Estimates for ideal, clean interfaces

{"compound": "MgSiN₂(100) (Pna2₁) with an YCu₅(10-10) (P6/mmm) overlayer", "method": "ML-r2SCAN+rVV10", "remark": "this method failed a lab check: work of separation", "work of separation per unit area [J/m²]": 2.66}
{"compound": "GdAlO₃(001) (Pnma) with a Nb₅Te₄(100) (I4/m) overlayer", "method": "ML-r2SCAN+rVV10", "remark": "this method failed a lab check: work of separation", "work of separation per unit area [J/m²]": 0.62}
{"compound": "I4/mmm TaNi2(110) on P-3m1 PtSe2(0001)", "method": "ML-r2SCAN+rVV10", "work of separation per unit area [J/m²]": 1.77}
{"compound": "P6/mmm NbB2(11-20) on P63/mmc V2GaC(0001)", "method": "ML-r2SCAN+rVV10", "work of separation per unit area [J/m²]": 4.91}
{"compound": "I4/mmm NbPd3(101) on Pnma LaCrO3(110)", "method": "ML-r2SCAN+rVV10", "remark": "this method failed a lab check: work of separation", "work of separation per unit area [J/m²]": 2.77}
{"compound": "TiSi₂(010) (Cmcm) with a Co₂Si(101) (Pnma) overlayer", "method": "ML-r2SCAN+rVV10", "work of separation per unit area [J/m²]": 4.75}
{"compound": "DyH₂(111) (Fm-3m) with a Ti₃AlC₂(0001) (P6₃/mmc) overlayer", "method": "ML-r2SCAN+rVV10", "work of separation per unit area [J/m²]": 2.38}
{"compound": "ScB₂(10-11) (P6/mmm) with a Hf₂Si(001) (I4/mcm) overlayer", "method": "ML-r2SCAN+rVV10", "work of separation per unit area [J/m²]": 4.13}
{"compound": "GdScO₃(001) (Pnma) with a Mg₂Sn(110) (Fm-3m) overlayer", "method": "ML-r2SCAN+rVV10", "work of separation per unit area [J/m²]": 1.28}
{"compound": "Ti₅Si₃(10-10) (P6₃/mcm) with a Fe₄N(100) (Pm-3m) overlayer", "method": "ML-r2SCAN+rVV10", "work of separation per unit area [J/m²]": 4.42}
{"compound": "MgGeN₂(010) (Pna2₁) with a TiAl₃(001) (I4/mmm) overlayer", "method": "ML-r2SCAN+rVV10", "remark": "this method failed a lab check: work of separation", "work of separation per unit area [J/m²]": 2.84}
{"compound": "BiOCl(001) (P4/nmm) with an ErAs(100) (Fm-3m) overlayer", "method": "ML-r2SCAN+rVV10", "remark": "this method failed a lab check: work of separation", "work of separation per unit area [J/m²]": 0.69}
{"compound": "Cd₂GeAs₄(100) (Pnma) with a Nb₃Te(111) (Pm-3n) overlayer", "method": "ML-r2SCAN+rVV10", "remark": "this method failed a lab check: work of separation", "work of separation per unit area [J/m²]": 2.82}
{"compound": "Ni(100) (Fm-3m) with a CoAl(110) (Pm-3m) overlayer", "method": "ML-r2SCAN+rVV10", "work of separation per unit area [J/m²]": 4.51}
{"compound": "Ag(100) (Fm-3m) with a TaSi₂(10-11) (P6₄22) overlayer", "method": "ML-r2SCAN+rVV10", "work of separation per unit area [J/m²]": 2.14}
{"compound": "ScAl₃(100) (Pm-3m) with a MoN(10-10) (P6₃mc) overlayer", "method": "ML-r2SCAN+rVV10", "work of separation per unit area [J/m²]": 3.37}